Surrogate-model predictions

When a nearest-neighbor pair of Fe on the Be site and Cd replacing a Be atom in wurtzite BeO (space group P63mc) is calculated with ML-predicted HSE06 (remark: shallow levels aren't counted), the transition level above valence band (0/-1) is 7.39 eV. We ran surrogate HSE06 on substitutional S on the O sublattice next to Zn in place of one In atom in bixbyite In2O3 and found that its binding energy (positive if they attract) (between neutral defects) is 1.49 eV. We ran ML-estimated HSE06 on the interstitial H atom with charge -1 in zinc-blende InP and found that its migration barrier is 1.12 eV. When interstitially diffusing Ar, q = 0 in HfZrO4 (space group Pc) (ordered ferroelectric) is calculated with estimated r2SCAN, the activation energy for migration is 1.48 eV. We ran ML-predicted HSE06 on a complex of substitutional zinc on the silicon sublattice and an oxygen vacancy in Si2N2O (space group Cmc21) and found that its complex binding energy, Zn_Si(0) + v_O(0) → Zn_Si–v_O(0) is 4.02 eV. When interstitial C next to interstitial Ga in β-Ga2O3 (space group C2/m) is calculated with ML-HSE06, the pair binding energy (C_i(0) + Ga_i(+1) → C_i–Ga_i(+1)) is 1.23 eV. We ran ML-HSE06 on Zr in place of one Al atom beside P replacing an Al atom in α-Al2O3 (remark: shallow levels aren't counted) and found that its ε(-2/-3) referenced to the valence band edge is 6.74 eV. We ran ML-HSE06 on a nearest-neighbor pair of a potassium interstitial and a vacancy on the gallium site in wurtzite GaN (space group P63mc) (remark: shallow levels aren't counted) and found that its transition level above valence band (+1/0) is 0.77 eV. We ran surrogate HSE06 on the O_N-Ta_B complex in h-BN (space group P63/mmc) and found that its defect-pair binding energy for O_N(+1) + Ta_B(0) → O_N–Ta_B(+1) is 1.59 eV. We ran estimated HSE06 on a nearest-neighbor pair of a Li atom at an interstitial site and Se in place of one As atom in ZB GaAs (remark: shallow levels aren't counted) and found that its location of ε(+2/0) above the valence band edge is 1.2 eV. When an iron atom occupying an aluminum site paired with gallium substituting for aluminum in wurtzite AlN is calculated with surrogate HSE06, the Fermi-level-dependent binding energy at the conduction band's bottom is -0.01 eV. When an interstitial Si atom as a nearest neighbour of one Pt atom in place of a host Si atom in silicon is calculated with ML-predicted HSE06, the binding energy associated with Pt_Si(0) + Si_i(+2) → Pt_Si–Si_i(+2) is 1.85 eV. We ran ML-HSE06 on the P_C-Se_C complex in diamond and found that its association energy for P_C(+1) + Se_C(+1) → P_C–Se_C(+2) is -2.06 eV. We ran ML-predicted HSE06 on the Sn_Zn-Y_Zn pair in zincite (ZnO) and found that its defect-pair binding energy for Sn_Zn(+1) + Y_Zn(+1) + e⁻ → Sn_Zn–Y_Zn(+1) is -0.03 eV. We ran ML-predicted r2SCAN on the -2 state of substitutional Sr on the Zn sublattice diffusing with a Zn vacancy in zinc-blende ZnS and found that its migration energy is 1.7 eV. When the interstitial In atom with charge +1 in CdTe (space group F-43m) (zinc-blende) is calculated with ML-predicted r2SCAN, the migration barrier is 0.85 eV.